{"formula": "Lu₂SiO₅(101̄) deposited on BaS(100)", "xc": "ML-r2SCAN+rVV10 with HSE06 band edges", "valence band offset (Lu₂SiO₅ relative to BaS) [eV]": -2.1}
{"formula": "CaCN₂(011̄2) deposited on Cu₂HgGeS₄(110)", "xc": "ML-r2SCAN+rVV10 with HSE06 band edges", "valence band offset (CaCN₂ relative to Cu₂HgGeS₄) [eV]": -0.9}
{"formula": "YInO₃(112̄0) deposited on Ba₃As₁₄(010)", "xc": "ML-r2SCAN+rVV10 with HSE06 band edges", "valence band offset (YInO₃ relative to Ba₃As₁₄) [eV]": -2.2}
{"formula": "CaF₂(111) deposited on Na₂HgO₂(001), coincidence cell 2", "xc": "ML-r2SCAN+rVV10 with HSE06 band edges", "valence band offset (CaF₂ relative to Na₂HgO₂) [eV]": -4.6}
{"formula": "AgAlTe₂(110) deposited on SnSe₂(0001)", "xc": "ML-r2SCAN+rVV10 with HSE06 band edges", "valence band offset (AgAlTe₂ relative to SnSe₂) [eV]": 0.7}
{"formula": "InS(010) deposited on AgCl(110)", "xc": "ML-r2SCAN+rVV10 with HSE06 band edges", "valence band offset (InS relative to AgCl) [eV]": 0.6}
{"formula": "SiC₂N₄(100) deposited on In₄Te₃(010)", "xc": "ML-r2SCAN+rVV10 with HSE06 band edges", "valence band offset (SiC₂N₄ relative to In₄Te₃) [eV]": -2.6}
{"formula": "SiO₂(101) [I4̄2d] deposited on AgLaOS(001)", "xc": "ML-r2SCAN+rVV10 with HSE06 band edges", "valence band offset (SiO₂ relative to AgLaOS) [eV]": -4.0}
{"formula": "RbF(100) deposited on RbHoSe₂(0001)", "xc": "ML-r2SCAN+rVV10 with HSE06 band edges", "remark": "4f levels left out", "valence band offset (RbF relative to RbHoSe₂) [eV]": -4.5}
{"formula": "Bi₂MoO₆(100) deposited on GdVO₄(100)", "xc": "ML-r2SCAN+rVV10 with HSE06 band edges", "remark": "4f levels left out", "valence band offset (Bi₂MoO₆ relative to GdVO₄) [eV]": 0.6}
{"formula": "La₂O₂Te(101) deposited on BaSnO₃(100), coincidence cell 2", "xc": "ML-r2SCAN+rVV10 with HSE06 band edges", "valence band offset (La₂O₂Te relative to BaSnO₃) [eV]": 2.3}
{"formula": "Zr₃GeO₈(101) deposited on BaSnO₃(110)", "xc": "ML-r2SCAN+rVV10 with HSE06 band edges", "valence band offset (Zr₃GeO₈ relative to BaSnO₃) [eV]": 0.0}